Machine-learning estimates for real and hypothetical materials (not calculations).

With ML-r²SCAN with hybrid band edges, we obtain for a film of amorphous Ta$_{0.6}$Si$_{0.4}$O$_{2.3}$ on single-layer WSe$_{2}$ (remark: a learned potential made the glass; this method failed a lab check) a conduction-edge offset (Ta$_{0.6}$Si$_{0.4}$O$_{2.3}$ relative to WSe$_{2}$) of 0.43 eV. Calculations on MoSb2O8 [P21] with ML-DFT (r2SCAN) yield an average electron effective mass of 0.79 m_0. Calculations on Cu(001) on YF3(111) (β-YF3 structure) with ML-r²SCAN+rVV10 with HSE06 band edges yield an n-type barrier height of 4.02 eV. With ML-HSE06+SOC, we obtain for GaAs/In0.25Al0.6875Ga0.0625As on GaP(001) (remark: this method failed a lab check) a conduction band offset ΔE$_{c}$ (positive if lower in GaAs) of -0.37 eV. With ML-DFT (r2SCAN), we obtain for La4HfTi3As12Au4 [P21/m] a predicted band gap E$_{g}$ of 0.00 eV. Calculations on intermetallic Hf$_{3}$Sc$_{6}$Sn$_{5}$(121) [Immm] with ML-DFT (r2SCAN) yield a surface formation energy of 1.31 J m-2. Calculations on KNi(N2HSe2)(AuN)2 [P21/c] with ML-r²SCAN+rVV10 yield an effective mass of a hole (m*$_{h}$) of 1.00 m_0. With ML-hybrid DFT (HSE06), we obtain for K$_{2}$Nb$_{3}$SbO$_{11}$(01-2) [P1] (from the bulk band edges) an E$_{vac}$ − E$_{VBM}$ of 7.97 eV. Calculations on a dilute La solute in Zn [P4132] with ML-DFT (r2SCAN) yield a solution energy relative to the elemental solute of -0.08 eV. With ML-DFT (r2SCAN), we obtain for a neutral N monovacancy in Ti$_{4}$B$_{2}$N [P2$_{1}$/m] (N-rich conditions) a defect formation energy of 4.63 eV. Calculations on a neutral Se monovacancy in copper beryllium gallium selenide (CuBe$_{2}$GaSe$_{4}$) [I-42m] (Se-rich conditions) with ML-DFT (r2SCAN) yield a defect formation energy of 3.35 eV. Calculations on a Pd(111) coating on CuAl2-structured Ta$_{2}$Si(101) with ML-r²SCAN+rVV10 (remark: this method failed a lab check) yield an interfacial cleavage energy of 4.88 J m-2. Calculations on neptunium americium oxide (Np$_{2}$AmO$_{6}$) [P-3m1] with ML-DFT (r2SCAN) yield a predicted band gap E$_{g}$ of 0.00 eV. Calculations on amorphous Al58Si37Sr5 oxide with ML-r²SCAN+rVV10 (remark: a learned potential made the glass) yield a formation energy of -3.12 eV atom⁻¹. With an ML model of the study of a defect (r²SCAN, against HSE06's band edges, with one trapped carrier's self-interaction removed), we obtain for a P-on-S substitution in LiPb$_{3}$SiS$_{4}$I$_{3}$ [P6$_{3}$] (remark: further charges may be stable) a formation energy of the defect with the Fermi level at mid-gap, under growth conditions that favour it of 0.97 eV. With an ML model of a learned potential, we obtain for a-Te$_{0.72}$Se$_{0.14}$As$_{0.14}$ a ρ$_{mass}$ of 5.51 g/cm^3. Calculations on Ce$_{3}$SiS$_{2}$ [I4/mmm] with ML-DFT-PBEsol yield a shear modulus μ of 41.5 GPa. With ML-r²SCAN+rVV10, we obtain for a-C$_{0.58}$N$_{0.25}$In$_{0.17}$ (ρ = 2.903 g/cm³) (remark: a learned potential made the glass) a formation energy of 0.19 eV atom⁻¹. Calculations on lanthanum scandium platinum silicide (La$_{2}$ScPt$_{3}$Si$_{4}$) [P-4m2] with ML-DFT (r2SCAN) yield an intraband plasma frequency of 3.57 eV. With ML-r²SCAN+U, we obtain for CoSbO$_{4}$(131) [Cmmm] (from the bulk band edges) an E$_{vac}$ − E$_{VBM}$ of 7.40 eV. Calculations on NaSbO3/Ba0.5Pb0.5TiO3 on AgTa0.25Nb0.75O3(001) with an ML model of a dielectric-dependent hybrid+SOC (remark: this method failed a lab check) yield a conduction band offset ΔE$_{c}$ (positive if lower in NaSbO$_{3}$) of 1.07 eV. Calculations on amorphous Zr43Hf42La10Ti5 oxide with ML-r²SCAN+rVV10 (remark: a learned potential made the glass) yield a mass density ρ$_{m}$ of 7.16 g/cm^3. With ML-r²SCAN+rVV10, we obtain for ZnGeN$_{2}$(110) [Pna2$_{1}$] an E$_{vac}$ − E$_{VBM}$ of 5.43 eV. Calculations on Sc16Pt7As8 [P1] with ML-DFT (r2SCAN) yield an incompressibility of 104 GPa. With ML-DFT-PBEsol, we obtain for Y$_{3}$ScCu$_{3}$Ni$_{3}$B$_{2}$ [Pm] a heat of formation of -0.37 eV atom⁻¹. With ML-r²SCAN+rVV10, we obtain for amorphous silicon strontium tantalum oxynitride (Sr/(Si+Sr+Ta) = 0.21, Ta/(Si+Sr+Ta) = 0.05, N/(N+O) = 0.77) (remark: a learned potential made the glass) a formation energy of -1.59 eV atom⁻¹. With ML-r²SCAN+rVV10 with HSE06 band edges, we obtain for an Au(001) coating on olivine-structured Mg$_{2}$SiO$_{4}$(100) an n-type barrier height of 4.21 eV. With ML-r²SCANh, we obtain for Mg$_{4}$Se$_{3}$S [Pmn2$_{1}$] an ε$_{s}$ of 6.53. With ML-hybrid DFT (HSE06), we obtain for gallium aluminum oxide (Ga$_{2}$Al$_{4}$O$_{9}$) [P-3c1] a predicted band gap E$_{g}$ of 6.73 eV. Calculations on single-layer α-In$_{2}$Se$_{3}$ (octahedral In down) on a VS$_{2}$ electrode with ML-r²SCAN+rVV10 with HSE06 band edges (remark: this method failed a lab check) yield an n-type barrier height of 0.24 eV. Calculations on amorphous Si91H9 at 3.118 g/cm³ with ML-r²SCAN+rVV10 (remark: a learned potential made the glass) yield a formation energy of 0.30 eV atom⁻¹. Calculations on antisite Mg on the As sublattice in magnesium tin arsenide (MgSnAs$_{2}$) [I-42d] with ML-DD-RSH-CAM (remark: further charges may be stable) yield a (0/1+) donor level above the valence band of 1.06 eV.